Estimated by a model fitted to DFT

[estimated r²SCAN+rVV10] tetragonal La2O2Te(103) deposited on TiO2(100) [P4_2/mnm]: work of separation = 1.1 J/m²
[estimated r²SCAN+rVV10] cubic NaBr(110) deposited on tetragonal CuGaS2(101): work of separation = 0.48 J/m²
[estimated r²SCAN+rVV10] tetragonal Ta2Si(112) deposited on cubic InP(111)B (remark: this method failed a lab check: work of separation): work of separation = 3.28 J/m²
[estimated r²SCAN+rVV10] Pm-3m RbAu(110) on Pbam Bi2Al4O9(010): work of separation = 0.74 J/m²